| Compound | Symmetry | Method | Result |
|---|---|---|---|
| MgIn8Ga6 | R-3, no. 148 | ML-DFT (r2SCAN) | average linear thermal expansion coefficient at 300 K 21.5 ppm/°C |
| Sr2Ge3O8 | P-1 | ML-DFT (r2SCAN) | average linear thermal expansion coefficient at 300 K 8.0 ppm/°C |
| CdGa2Te4 | P1 | ML-r2SCAN, quasi-harmonic to first order | r²SCAN orientation-averaged coefficient of linear thermal expansion at 300 K 9.7 ppm/°C |
| BeAu2O4 | P-1, no. 2 | ML-r2SCAN, quasi-harmonic to first order | r²SCAN orientation-averaged coefficient of linear thermal expansion at 300 K 6.2 ppm/°C |
| Mn3Ag | Pm-3n, no. 223 | ML-r2SCAN, quasi-harmonic to first order | r²SCAN orientation-averaged coefficient of linear thermal expansion at 300 K 16.6 ppm/°C |
| Co3P2 (cobalt(II) phosphide) | P-4m2, no. 115 | ML-DFT (r2SCAN) | average linear thermal expansion coefficient at 300 K 9.6 ppm/°C |
| VBO4 | C2/c, no. 15 | ML-DFT (r2SCAN) | average linear thermal expansion coefficient at 300 K 15.1 ppm/°C |
| Rb8Sr6Lu6PtTe7O42 | R-3 | ML-r2SCAN, quasi-harmonic to first order | r²SCAN orientation-averaged coefficient of linear thermal expansion at 300 K 8.4 ppm/°C |
| Cu4BaO5 | P42/m, no. 84 | ML-r2SCAN, quasi-harmonic to first order | r²SCAN orientation-averaged coefficient of linear thermal expansion at 300 K 9.9 ppm/°C |
| NaCl-type chromium arsenide | - | ML-DFT (r2SCAN) | average linear thermal expansion coefficient at 300 K 11.1 ppm/°C |
| FeBO3 (iron borate) | R-3c, no. 167 | ML-r2SCAN, quasi-harmonic to first order | r²SCAN orientation-averaged coefficient of linear thermal expansion at 300 K 6.4 ppm/°C |
| Y6Fe7Co3Pd8 | P21/c, no. 14 | ML-DFT (r2SCAN) | average linear thermal expansion coefficient at 300 K 11.6 ppm/°C |
| Fe3Ga | I4/mmm, no. 139 | ML-DFT (r2SCAN) | average linear thermal expansion coefficient at 300 K 13.0 ppm/°C |
| TiTaCAs | P-6m2 | ML-r2SCAN, quasi-harmonic to first order | r²SCAN orientation-averaged coefficient of linear thermal expansion at 300 K 6.4 ppm/°C |
| MnSi | Pnma | ML-DFT (r2SCAN) | average linear thermal expansion coefficient at 300 K 10.3 ppm/°C |
| W2RhPt2 | C2/m | ML-r2SCAN, quasi-harmonic to first order | r²SCAN orientation-averaged coefficient of linear thermal expansion at 300 K 7.0 ppm/°C |
| LaScCo2GeB12 | Pnma | ML-r2SCAN, quasi-harmonic to first order | r²SCAN orientation-averaged coefficient of linear thermal expansion at 300 K 6.6 ppm/°C |
| MoRh | P4/mmm, no. 123 | ML-r2SCAN, quasi-harmonic to first order | r²SCAN orientation-averaged coefficient of linear thermal expansion at 300 K 7.4 ppm/°C |
| SrCaBe4Sb2As2 | Fddd, no. 70 | ML-r2SCAN, quasi-harmonic to first order | r²SCAN orientation-averaged coefficient of linear thermal expansion at 300 K 12.7 ppm/°C |
| Ba3NiP2O9 | P-3m1, no. 164 | ML-r2SCAN+U | average linear thermal expansion coefficient at 300 K 13.6 ppm/°C |
| Ag3ZnO2 | Pc, no. 7 | ML-r2SCAN, quasi-harmonic to first order | r²SCAN orientation-averaged coefficient of linear thermal expansion at 300 K 12.0 ppm/°C |
| K2O | Fm-3m | ML-DFT (r2SCAN) | average linear thermal expansion coefficient at 300 K 27.1 ppm/°C |
| BaRaCoO4 | P-3m1 | ML-DFT (r2SCAN) | average linear thermal expansion coefficient at 300 K 16.3 ppm/°C |
| Pb5Te8 | P-3m1, no. 164 | ML-r2SCAN, quasi-harmonic to first order | r²SCAN orientation-averaged coefficient of linear thermal expansion at 300 K 17.8 ppm/°C |
| Ru4ZnAs3 | Imm2, no. 44 | ML-r2SCAN, quasi-harmonic to first order | r²SCAN orientation-averaged coefficient of linear thermal expansion at 300 K 8.1 ppm/°C |
| W2Re2Si3 | I4/mmm | ML-r2SCAN, quasi-harmonic to first order | r²SCAN orientation-averaged coefficient of linear thermal expansion at 300 K 5.9 ppm/°C |
| Sc8Ta7S12O12 | I4mm | ML-DFT (r2SCAN) | average linear thermal expansion coefficient at 300 K 6.4 ppm/°C |
| Co2WAl | P4/mmm, no. 123 | ML-r2SCAN, quasi-harmonic to first order | r²SCAN orientation-averaged coefficient of linear thermal expansion at 300 K 7.9 ppm/°C |
| PbSi23 | P3m1, no. 156 | ML-DFT (r2SCAN) | average linear thermal expansion coefficient at 300 K 4.1 ppm/°C |
| Zr3C2Bi2 | R-3m, no. 166 | ML-r2SCAN, quasi-harmonic to first order | r²SCAN orientation-averaged coefficient of linear thermal expansion at 300 K 10.3 ppm/°C |
| V2GaS | P63/mmc, no. 194 | ML-r2SCAN, quasi-harmonic to first order | r²SCAN orientation-averaged coefficient of linear thermal expansion at 300 K 11.9 ppm/°C |
| Tb4Zr3In3Ga12Rh | Im-3m | ML-r2SCAN, quasi-harmonic to first order | r²SCAN orientation-averaged coefficient of linear thermal expansion at 300 K 13.4 ppm/°C |